orthorhombic Sr₃Sn₂O₇(100) on a cubic C(111) substrate; ML-r2SCAN+rVV10 (remark: this method failed a lab check); work per unit area to separate the interface into two free surfaces: 1.72 J m-2
cubic HfRu(110) on a CaFe2O4-type SrY₂O₄(001) substrate; ML-r2SCAN+rVV10 (remark: this method failed a lab check); work per unit area to separate the interface into two free surfaces: 1.85 J m-2
Pnma Sb2S3(100) on Pm-3m Sr3BiN(110); ML-r2SCAN+rVV10 (remark: this method failed a lab check); work per unit area to separate the interface into two free surfaces: 0.77 J m-2
cubic LaPb₃(100) on a hexagonal MoTe₂(0001) substrate; ML-r2SCAN+rVV10 (remark: this method failed a lab check); work per unit area to separate the interface into two free surfaces: 0.68 J m-2
P-6m2 NbN(10-10) on F-43m BeS(110); ML-r2SCAN+rVV10 (remark: this method failed a lab check); work per unit area to separate the interface into two free surfaces: 0.43 J m-2
antifluorite Na₂Te(111) on a zircon-type CaCrO₄(110) substrate; ML-r2SCAN+rVV10 (remark: this method failed a lab check); work per unit area to separate the interface into two free surfaces: 0.39 J m-2
hexagonal WB₂(101̄2) on an AuScO₃(001) (Pnma) substrate; ML-r2SCAN+rVV10 (remark: this method failed a lab check); work per unit area to separate the interface into two free surfaces: 3.17 J m-2
Fm-3m PbF2(110) on Pm-3m SrZrO3(110), fit 2; ML-r2SCAN+rVV10 (remark: this method failed a lab check); work per unit area to separate the interface into two free surfaces: 1.46 J m-2
tetragonal NaMgAs(001) on an orthorhombic inverse perovskite Sr₃SiO(010) substrate; ML-r2SCAN+rVV10 (remark: this method failed a lab check); work per unit area to separate the interface into two free surfaces: 0.76 J m-2
C2/c Cu6Sn5(100) on Pm-3n W(100), fit 3; ML-r2SCAN+rVV10 (remark: this method failed a lab check); work per unit area to separate the interface into two free surfaces: 3.73 J m-2
rhombohedral ZnGeO₃(0001) on a tetragonal YPO₄(110) substrate, lattice match 2; ML-r2SCAN+rVV10 (remark: this method failed a lab check); work per unit area to separate the interface into two free surfaces: 0.67 J m-2
orthorhombic P(010) on a pyroxene-type BiGaO₃(001) substrate; ML-r2SCAN+rVV10 (remark: this method failed a lab check); work per unit area to separate the interface into two free surfaces: 0.37 J m-2
layered LiNbO₂(0001) on a rhombohedral CdCN₂(011̄2) substrate; ML-r2SCAN+rVV10 (remark: this method failed a lab check); work per unit area to separate the interface into two free surfaces: 0.83 J m-2
monoclinic LuTaO₄(010) on a cubic ScNiSb(110) substrate, lattice match 2; ML-r2SCAN+rVV10 (remark: this method failed a lab check); work per unit area to separate the interface into two free surfaces: 1.00 J m-2
P-4m2 AlInP2(001) [zincblende (100)] on Pm-3n Mo3Ga(100); ML-r2SCAN+rVV10 (remark: this method failed a lab check); work per unit area to separate the interface into two free surfaces: 2.99 J m-2
orthorhombic GdScO₃(110) on a cubic C(110) substrate; ML-r2SCAN+rVV10 (remark: this method failed a lab check); work per unit area to separate the interface into two free surfaces: 1.95 J m-2
hexagonal SrPd₅(101̄0) on a cubic ZnGa₂O₄(100) substrate, lattice match 2; ML-r2SCAN+rVV10 (remark: this method failed a lab check); work per unit area to separate the interface into two free surfaces: 2.17 J m-2
stannite-type Cu₂CdSnTe₄(101) on an orthorhombic FeSe₂(010) substrate, lattice match 2; ML-r2SCAN+rVV10 (remark: this method failed a lab check); work per unit area to separate the interface into two free surfaces: 0.79 J m-2
I4/mmm Ca4Bi2O(001) on C2/c Ta2O5(100); ML-r2SCAN+rVV10 (remark: this method failed a lab check); work per unit area to separate the interface into two free surfaces: 0.84 J m-2
P63mc CdSe(11-20) on P63mc GaN(10-10); ML-r2SCAN+rVV10 (remark: this method failed a lab check); work per unit area to separate the interface into two free surfaces: 0.96 J m-2
tetragonal MgF₂(110) on a tetragonal CuBSe₂(110) substrate; ML-r2SCAN+rVV10 (remark: this method failed a lab check); work per unit area to separate the interface into two free surfaces: 0.31 J m-2
trigonal Sb₂Te(0001) on a cubic MgAl₂O₄(110) substrate, lattice match 2; ML-r2SCAN+rVV10 (remark: this method failed a lab check); work per unit area to separate the interface into two free surfaces: 0.39 J m-2
Cmcm YGe(001) on F-43m SiC(110), fit 3; ML-r2SCAN+rVV10 (remark: this method failed a lab check); work per unit area to separate the interface into two free surfaces: 2.29 J m-2
L12 TmIn₃(100) on an orthorhombic perovskite BaTiO₃(100) substrate, lattice match 2; ML-r2SCAN+rVV10 (remark: this method failed a lab check); work per unit area to separate the interface into two free surfaces: 2.19 J m-2
delafossite PtCoO₂(011̄2) on a cubic RuSi(110) substrate; ML-r2SCAN+rVV10 (remark: this method failed a lab check); work per unit area to separate the interface into two free surfaces: 2.67 J m-2
rhombohedral Bi(011̄2) on a rhombohedral MgCN₂(112̄0) substrate, lattice match 3; ML-r2SCAN+rVV10 (remark: this method failed a lab check); work per unit area to separate the interface into two free surfaces: 0.35 J m-2
cubic Co₂MnSi(111) on a λ-LaBO₃(100) substrate; ML-r2SCAN+rVV10 (remark: this method failed a lab check); work per unit area to separate the interface into two free surfaces: 1.64 J m-2
cubic MgAl₂O₄(100) on a tetragonal ZnGa₂Se₄(001) substrate; ML-r2SCAN+rVV10 (remark: this method failed a lab check); work per unit area to separate the interface into two free surfaces: 1.58 J m-2
Pnma SrV2O6(100) on P21/c TaON(111); ML-r2SCAN+rVV10 (remark: this method failed a lab check); work per unit area to separate the interface into two free surfaces: 0.58 J m-2
tetragonal AlInP₂(100) [zincblende (110)] on a cubic BN(110) substrate; ML-r2SCAN+rVV10 (remark: this method failed a lab check); work per unit area to separate the interface into two free surfaces: 0.50 J m-2
cubic CoSi(111) on a cubic ScPtSb(110) substrate; ML-r2SCAN+rVV10 (remark: this method failed a lab check); work per unit area to separate the interface into two free surfaces: 2.81 J m-2
cubic NbN(100) on a cubic RbBr(100) substrate; ML-r2SCAN+rVV10 (remark: this method failed a lab check); work per unit area to separate the interface into two free surfaces: 0.42 J m-2